Calculated results with some random noise added

Q: What does approximate HSE06 give for C on the O sublattice directly beside N on the O sublattice in monoclinic HfO2 (remark: a level of C_O–N_O may be missing)?
A: The reaction energy gain for C_O(-2) + N_O(-1) → C_O–N_O(-3) is -0.69 eV.